- AlZrPd2 (Fm-3m), neutral missing aluminum atom: ML-DFT (r2SCAN) total magnetic moment change ΔM upon vacancy formation -0.001 μ_B
- Ru3Li3O8 (P4_332), neutral missing oxygen atom: ML-DFT (r2SCAN) total magnetic moment change ΔM upon vacancy formation 0.006 μ_B
- GaNb2Ti2C3 (P6_3/mmc), neutral missing gallium atom: ML-DFT (r2SCAN) total magnetic moment change ΔM upon vacancy formation 0.002 μ_B
- Hg4Cd2TeSe4S (P2/m), neutral missing mercury atom: ML-r2SCAN+rVV10 total magnetic moment change ΔM upon vacancy formation -0.001 μ_B
- B2Mn2O3Te2 (I4/mmm), neutral missing oxygen atom: ML-DFT (r2SCAN) total magnetic moment change ΔM upon vacancy formation 0.010 μ_B
- ZnAg2GeTe3S (Cm), neutral missing zinc atom: ML-r2SCAN+rVV10 total magnetic moment change ΔM upon vacancy formation -0.004 μ_B
- Pt2NiLi3 (P-1), neutral missing nickel atom: ML-DFT (r2SCAN) total magnetic moment change ΔM upon vacancy formation 0.355 μ_B
- Ga3FeN2 (P6_3/mmc), neutral missing nitrogen atom: ML-DFT (r2SCAN) total magnetic moment change ΔM upon vacancy formation 0.011 μ_B
- Zr2HfN (Cmc2_1), neutral missing nitrogen atom: ML-DFT (r2SCAN) total magnetic moment change ΔM upon vacancy formation 0.001 μ_B
- Bi2MoO6 (Aea2), neutral O vacancy: ML-DFT (r2SCAN) total magnetic moment change ΔM upon vacancy formation 0.015 μ_B
- NbCoAl5 (P3m1), neutral Al vacancy: ML-r2SCAN+rVV10 total magnetic moment change ΔM upon vacancy formation 0.000 μ_B
- BiLiAg2O4 (P2/c), neutral missing oxygen atom: ML-r2SCAN+rVV10 total magnetic moment change ΔM upon vacancy formation 0.000 μ_B